Estimates, from a fitted model

# ML-estimated volume per atom V₀ [Å³]; ML-estimated ΔH_f [eV/atom]
Pa₁₁H₆S₃ON₂ 16.30, -1.06
NpGe₄ 19.35, -0.30
Na₄CaU₃O₁₂ 14.03, -3.01
USnSe 24.7, -1.04
LiUSO6F 13.93, -2.53
Cd₂Th₃N₄H₅TeCl 15.91, -1.05
Na₆U₃Mn₂P₆S₂₉ 24.4, -0.94
ThNi₄Ge₂ 14.73, -0.58
K₂UMoBr₂O₁₂ 16.68, -1.44
ThNiS₃ 19.15, -1.53
UAs₂H₂CO₉ 13.68, -1.79
ThGa₃Ru 18.36, -0.62
Cs₄PuO₅ 23.6, -2.18
U₄Mg₇Si₅ 21.0, -0.35
BaUSi3 23.2, -0.52